These calculated values have been blurred a little, so none is exact.

For Feᵢ diffusion in zinc-blende AlAs (F4̄3m, neutral, unpaired electrons: 2), the migration barrier (in all three dimensions) at the approximate hybrid DFT (HSE06) level of theory is 0.4 eV.
Approximate hybrid DFT (HSE06) | a Ca–vacancy defect pair (Ca_Al–V_Al) in sapphire (Al₂O₃) (remark: Ca_Al–v_Al can rearrange into a lower defect; v_Al can rearrange into a lower defect) | binding energy (positive if they attract) (Ca_Al(-1) + v_Al(-2) → Ca_Al–v_Al(-3)) | -0.01 eV
The table lists the approximate hybrid DFT (HSE06) binding energy (positive if they attract) (between neutral defects) for an As–Fe defect pair (As_N–Fe_Ga) in wurtzite GaN as 0.12 eV.
Method: approximate hybrid DFT (HSE06); property: binding energy (positive if they attract) (between neutral defects); structure: As on Ge's site next to Sb on Ge's site in diamond-cubic Ge (Fd-3m); value: about 0.2 eV.
Within approximate DFT (r2SCAN), the binding energy (positive if they attract) (F_O(+1) + v_O(+1) → F_O–v_O(+2)) for F on O's site next to a vacancy of O in monoclinic HfO2 (P21/c) comes to -0.34 eV.
We report the approximate hybrid DFT (HSE06) binding energy (positive if they attract) (N_O(+2) + v_In(0) → N_O–v_In(+2)) for a N–vacancy defect pair (N_O–V_In) in bixbyite In₂O₃ as about 5.25 eV.
When Moᵢ diffusion in bulk 2H-WSe₂ (P6₃/mmc, +2 charge state, unpaired electrons: 4) (remark: r2SCAN's barrier changed by -0.13 eV from the smaller supercell to the larger, so it may not be converged in the cell's size) is treated with approximate hybrid DFT (HSE06), the migration barrier (within the (0 0 1) plane) is about 1.10 eV.
Estimated transition level above valence band (+3/+1) for a Sc–C defect pair (Sc_Si–Cᵢ) in 4H-SiC (P6₃mc) (remark: Sc_Si–C_i(+3) can rearrange into a lower defect; Sc_Si–C_i(+3) may not be converged) (approximate hybrid DFT (HSE06)): 0.0 eV.
Estimated segregation energy (from the interior of Si0.5Ge0.5) for an interfacial In_Ge or In_Si defect in the Si₀.₅Ge₀.₅/Si(110) heterostructure (1.19×10¹⁴ cm⁻²) (remark: the alloy is an ordered stand-in) (approximate hybrid DFT (HSE06)): about 0.02 eV.
The predicted electron barrier from the lower sheet into the upper for Mo0.25W0.75S2 on PtS2, using approximate r2SCAN+rVV10 with HSE06 band edges, is 0.3 eV.
The approximate PBE0 result for the binding energy (positive if they attract) (Sr_La(-1) + v_Al(-3) → Sr_La–v_Al(-4)) of a Sr–vacancy defect pair (Sr_La–V_Al) in rhombohedral LaAlO₃ (R3̄c) is -0.29 eV.
With exchange and correlation described by approximate r2SCAN (VASP, unrelaxed, k points: 2), the shift of the electron barrier for substitutional B on Si site 3 (4 Ti and 2 Si neighbors) in layer 1 of the a-Ti₀.₅₀Si₀.₅₀/Si interface (sample 7) is 0.11 eV.
The approximate hybrid DFT (HSE06) functional places the transition level above valence band (+1/0) for a Sb–vacancy defect pair (Sb_Si–V_Ge) in zinc-blende SiGe (chemically ordered alloy) (remark: Sb_Si–v_Ge(+1) can rearrange into a lower defect; Sb_Si–v_Ge(0) can rearrange into a lower defect; Sb_Si–v_Ge can rearrange into a lower defect; at or just beyond a band edge in HSE06) at 0.18 eV.
With the approximate DFT (r2SCAN) functional, the free energy of segregation to grain boundaries for the Cu host with P solute at T = 500 K works out to -0.78 eV.
In the case of Cl as an interstitial at the interface of Ge on Si0.25Ge0.75(001) (1.59×10¹⁴ per cm²) (remark: another sort of site lies lower; the alloy is an ordered stand-in), the segregation energy (from the interior of Ge) from approximate DFT (r2SCAN) is -0.2 eV.
Density functional theory with approximate hybrid DFT (HSE06) puts the metastable transition level below conduction band (-5/-6) for a Ta–O defect pair (Ta_Hf–Oᵢ) in monoclinic HfZrO₄ (Pc, chemically ordered alloy) at about -0.2 eV.
The approximate r2SCAN with HSE06 band edges hole barrier for a ScSi contact on Si(100), with segregated B (remark: this method failed its lab check) is about 0.1 eV.
Q: What is the approximate PBE0 transition level above valence band (+1/0) for an Al–Ta defect pair (Al_Zr–Ta_Zr) in monoclinic ZrO₂ (P2₁/c)? A: about 0.4 eV.
